Neural-network predictions for known or invented materials (not first-principles results):

1. Zr(SeO4)2 [Pnma]: ML-r2SCAN+rVV10 shear modulus 33.4 GPa